Estimates for ideal, clean interfaces

Crystal & Method & Work of separation W_sep [J m⁻²] \\
\hline
tetragonal Cu2ZnSnSe4(100)/cubic SrO(100) & estimated r²SCAN+rVV10 & 0.4 \\